* tetragonal GdSi$_2$: ML-r2SCAN meta-GGA ω$_p$ 4.69 eV
* SrNi$_{10}$P$_6$ (Cmce, No. 64): ML-r2SCAN meta-GGA ω$_p$ 2.21 eV
* MgIrSn$_2$ (Cmcm, No. 63): ML-r2SCAN meta-GGA ω$_p$ 4.08 eV
* LaCu$_2$Sn$_2$ (I4/mmm, No. 139): ML-r2SCAN meta-GGA ω$_p$ 4.65 eV
* Rh$_2$NbGe (I4/mmm, No. 139): ML-r2SCAN meta-GGA ω$_p$ 4.04 eV
* Nb$_3$Fe$_8$Rh (P3m1, No. 156): ML-r2SCAN meta-GGA ω$_p$ 2.11 eV
* Yb$_3$CrGa$_4$Ge$_9$ (Cmmm, No. 65): ML-r2SCAN meta-GGA ω$_p$ 2.36 eV
* ScVP$_7$W$_4$ (P-3m1, No. 164): ML-r2SCAN meta-GGA ω$_p$ 2.62 eV